Predictions of a model fitted to DFT for materials that may not exist

We ran ML-r2SCAN+rVV10 with HSE06 band edges on the hexagonal SrCuAs(10-10)/rhombohedral NaYS2(10-14) heterojunction and found that its VBO (SrCuAs − NaYS2) is 2.70 eV.

When the cuprite Cu2O(111)/rhombohedral CaMgC2O6(10-14) heterojunction is calculated with ML-r2SCAN+rVV10 with HSE06 band edges, the VBO (Cu2O − CaMgC2O6) is 3.22 eV.

We ran ML-r2SCAN+rVV10 with HSE06 band edges on the CdSb-type ZnAs(100)/cubic In2O3(100) heterojunction and found that its VBO (ZnAs − In2O3) is 2.76 eV.

When the hexagonal SrAgP(0001)/tetragonal SnO2(110) heterojunction, lattice match 2 is calculated with ML-r2SCAN+rVV10 with HSE06 band edges, the VBO (SrAgP − SnO2) is 3.56 eV.

We ran ML-r2SCAN+rVV10 with HSE06 band edges on the monoclinic Nb2O5(100)/chalcopyrite CaGeN2(001) heterojunction and found that its VBO (Nb2O5 − CaGeN2) is -1.63 eV.

We ran ML-r2SCAN+rVV10 with HSE06 band edges on the hexagonal ZnO(10-10)/monoclinic HfSe3(101) heterojunction and found that its VBO (ZnO − HfSe3) is -1.89 eV.

When the trigonal BaMg2P2(0001)/rhombohedral SmSI(0001) heterojunction is calculated with ML-r2SCAN+rVV10 with HSE06 band edges (remark: 4f levels left out), the VBO (BaMg2P2 − SmSI) is 2.38 eV.

When the α-BiNbO4(010)/trigonal BaMg2As2(0001) heterojunction is calculated with ML-r2SCAN+rVV10 with HSE06 band edges, the VBO (BiNbO4 − BaMg2As2) is -2.73 eV.

We ran ML-r2SCAN+rVV10 with HSE06 band edges on the tetragonal AgGaS2(101)/cubic Na2S(111) heterojunction and found that its VBO (AgGaS2 − Na2S) is 0.25 eV.

We ran ML-r2SCAN+rVV10 with HSE06 band edges on the orthorhombic Ag2GeO3(011)/cubic C(110) heterojunction, lattice match 2 and found that its VBO (Ag2GeO3 − C) is 0.46 eV.

When the cubic BaF2(111)/cubic MgS(100) heterojunction, lattice match 2 is calculated with ML-r2SCAN+rVV10 with HSE06 band edges, the VBO (BaF2 − MgS) is -4.59 eV.

When the hexagonal Si3N4(10-10)/perovskite KMgH3(110) heterojunction is calculated with ML-r2SCAN+rVV10 with HSE06 band edges, the VBO (Si3N4 − KMgH3) is 0.17 eV.

When the cubic CdTe(111)B/GaSe(0001) [P6_3/mmc] heterojunction is calculated with ML-r2SCAN+rVV10 with HSE06 band edges, the VBO (CdTe − GaSe) is 0.70 eV.

When the fluorite CaF2(111)/tetragonal GeO2(101) heterojunction is calculated with ML-r2SCAN+rVV10 with HSE06 band edges, the VBO (CaF2 − GeO2) is -2.33 eV.

When the cubic CaS(100)/PbFCl-type BaHBr(001) heterojunction is calculated with ML-r2SCAN+rVV10 with HSE06 band edges, the VBO (CaS − BaHBr) is 0.47 eV.

We ran ML-r2SCAN+rVV10 with HSE06 band edges on the monoclinic AlGa3N4(010) [wurtzite (11-20)]/orthorhombic SrBi2Ta2O9(100) heterojunction and found that its VBO (AlGa3N4 − SrBi2Ta2O9) is 0.89 eV.